Mg3Sc3Si5Bi6Se18 in P3m1 by ML-r2SCAN -> estimated electronic band gap 0.00 eV
Na3Ti6O14 in Pm by ML-r2SCAN -> estimated electronic band gap 1.21 eV